ML-r²SCAN with hybrid band edges predicts that the a-Sc0.9Si0.1O1.13N0.28–ML MoS2 interface (remark: a learned potential made the glass; this method failed a lab check) has a conduction-band offset ΔE_c (insulator relative to the semiconductor) of 2.5 eV. ML-r²SCAN with hybrid band edges predicts that the a-Hf0.5Mg0.5O1.09N0.27–Ga2AsP interface (remark: a learned potential made the glass; this method failed a lab check) has a conduction-band offset ΔE_c (insulator relative to the semiconductor) of 1.3 eV. ML-r²SCAN with hybrid band edges predicts that amorphous Si0.9P0.1O1.76N0.2 on GaN (remark: a learned potential made the glass; this method failed a lab check) has a conduction-band offset ΔE_c (insulator relative to the semiconductor) of 3.9 eV. ML-r²SCAN with hybrid band edges predicts that the a-Mg2Nb2O7–GaAs interface (remark: a learned potential made the glass; this method failed a lab check) has a conduction-band offset ΔE_c (insulator relative to the semiconductor) of 1.1 eV. ML-r²SCAN with hybrid band edges gives the a-Si0.8Sm0.2O1.9–Si3Ge interface (remark: a learned potential made the glass; this method failed a lab check; 4f levels left out) a conduction-band offset ΔE_c (insulator relative to the semiconductor) of 2.9 eV. ML-r²SCAN with hybrid band edges gives amorphous Nb0.9Dy0.1O1.75N0.44 on monolayer WSe2 (remark: a learned potential made the glass; this method failed a lab check; 4f levels left out) a conduction-band offset ΔE_c (insulator relative to the semiconductor) of -0.5 eV. ML-r²SCAN with hybrid band edges gives amorphous GaNbO4 on monolayer MoTe2 (remark: a learned potential made the glass; this method failed a lab check) a conduction-band offset ΔE_c (insulator relative to the semiconductor) of 0.3 eV. ML-r²SCAN with hybrid band edges predicts that the a-Al0.8Zr0.2O1.37N0.15–GaN interface (remark: a learned potential made the glass; this method failed a lab check) has a conduction-band offset ΔE_c (insulator relative to the semiconductor) of 2.1 eV. ML-r²SCAN with hybrid band edges predicts that the a-Hf0.7Ba0.3O1.7–GaN interface (remark: a learned potential made the glass; this method failed a lab check) has a conduction-band offset ΔE_c (insulator relative to the semiconductor) of 1.9 eV. ML-r²SCAN with hybrid band edges gives the a-Ge0.9Sb0.1O2.05–GaN interface (remark: a learned potential made the glass; this method failed a lab check) a conduction-band offset ΔE_c (insulator relative to the semiconductor) of 0.7 eV. ML-r²SCAN with hybrid band edges predicts that the a-Sc0.8Sn0.2O1.6–Si interface (remark: a learned potential made the glass; this method failed a lab check) has a conduction-band offset ΔE_c (insulator relative to the semiconductor) of 1.0 eV. ML-r²SCAN with hybrid band edges predicts that the a-Si0.8P0.2O1.3–ML WSe2 interface (remark: a learned potential made the glass; this method failed a lab check) has a conduction-band offset ΔE_c (insulator relative to the semiconductor) of 2.3 eV. ML-r²SCAN with hybrid band edges gives the a-Si0.8Ta0.2O2.1–InP interface (remark: a learned potential made the glass; this method failed a lab check) a conduction-band offset ΔE_c (insulator relative to the semiconductor) of 3.3 eV. ML-r²SCAN with hybrid band edges gives amorphous Ta0.9Sc0.1O2.06N0.23 on InGaSb2 (remark: a learned potential made the glass; this method failed a lab check) a conduction-band offset ΔE_c (insulator relative to the semiconductor) of 1.9 eV. ML-r²SCAN with hybrid band edges gives the a-Sc0.9B0.1O1.29N0.14–GaN interface (remark: a learned potential made the glass; this method failed a lab check) a conduction-band offset ΔE_c (insulator relative to the semiconductor) of 1.7 eV. ML-r²SCAN with hybrid band edges gives the a-B0.9Sc0.1O1.5–GaN interface (remark: a learned potential made the glass; this method failed a lab check) a conduction-band offset ΔE_c (insulator relative to the semiconductor) of 4.4 eV.